compound & symmetry & theory & conduction-electron spin splitting [meV] \\
\hline
rhombohedral Al2CaAs2O7 & R32, No. 155 & ML-r²SCAN + SOC & 4 \\
orthorhombic Li2SeS2 & Cmc21, No. 36 & ML-r²SCAN + SOC & 5 \\
monoclinic C16H17NO4 & P21, No. 4 & ML-r²SCAN + SOC & 0 \\
tetragonal SrK3TeBr3 & P4/mmm, No. 123 & ML-r²SCAN + SOC & 0 \\
monoclinic Sr2P6O17 & P21, No. 4 & ML-r²SCAN + SOC & 0 \\
monoclinic Cu2CsI2Cl & P21/m, No. 11 & ML-r²SCAN + SOC & 0 \\
monoclinic RbMnSe2O8 & C2/m, No. 12 & ML-r²SCAN + SOC & 0 \\
cubic YAgRb2Cl6 & Fm-3m, No. 225 & ML-r²SCAN + SOC & 0 \\
Ge7H12Cl2O & P-1 & ML-r²SCAN + SOC & 0 \\
monoclinic C7H6N4O2 & P21/c, No. 14 & ML-r²SCAN + SOC & 0 \\
rhombohedral C22H28Cl6O9 & R3m, No. 160 & ML-r²SCAN + SOC & 0 \\
triclinic SbH3SO4F6 & P-1, No. 2 & ML-r²SCAN + SOC & 0 \\
trigonal TiBa3Ge2O9 & P-3m1, No. 164 & ML-r²SCAN + SOC & 0 \\
monoclinic NH8CsP2O8 & P21/c, No. 14 & ML-r²SCAN + SOC & 0 \\
monoclinic Nb2Tl3AsSe11 & P21, No. 4 & ML-r²SCAN + SOC & 6 \\
Y2W4O11 & C2/c & ML-r²SCAN + SOC & 0 \\